Predictions of a model fitted to DFT:

With ML-r²SCAN+rVV10, we obtain for the magnesium calcium antimonide MgCa₂Sb₂ (space group #164) a largest phonon band gap of 4 cm-1.

Calculations on NbO(AsO4) (space group P21/c) with ML-r²SCAN yield a largest phonon band gap of 146 cm-1.

With ML-r²SCAN, we obtain for intermetallic SrGa₄ (space group #139) a largest phonon band gap of 10 cm-1.

With ML-r²SCAN, we obtain for the aluminum protactinium tantalum nitride AlPa₂TaN₆ (space group #14) a largest phonon band gap of 0 cm-1.

Calculations on intermetallic YNi₂Hg₂ (space group #139) with ML-r²SCAN yield a largest phonon band gap of 17 cm-1.

Calculations on intermetallic MnCo₂Be₃ (space group #123) with ML-r²SCAN yield a largest phonon band gap of 70 cm-1.

With ML-r²SCAN, we obtain for intermetallic LaAg₂Ni (space group #63) a largest phonon band gap of 3 cm-1.

With ML-r²SCAN, we obtain for La₂ScSbO₇ (space group #74) a largest phonon band gap of 13 cm-1.

With ML-r²SCAN+U, we obtain for CaTaSbO₆ (space group #163) a largest phonon band gap of 56 cm-1.

Calculations on BaSi6 (space group Pm-3m) with ML-r²SCAN yield a largest phonon band gap of 19 cm-1.

With ML-r²SCAN, we obtain for the titanium copper nitride Ti₂CuN (space group #225) a largest phonon band gap of 175 cm-1.

With ML-r²SCAN, we obtain for Ag₆Si₂O₇ (space group #13) a largest phonon band gap of 195 cm-1.

Calculations on Nd₂Ti₂O₅Se₂ (space group #139) with ML-r²SCAN yield a largest phonon band gap of 92 cm-1.

With ML-r²SCAN+rVV10, we obtain for Sb₂Ge₂Se (space group #160) a largest phonon band gap of 11 cm-1.

With ML-r²SCAN+rVV10, we obtain for CeSeCl (space group #62) a largest phonon band gap of 0 cm-1.

Calculations on K4BaSnSeF14 (space group I-42d) with ML-r²SCAN yield a largest phonon band gap of 66 cm-1.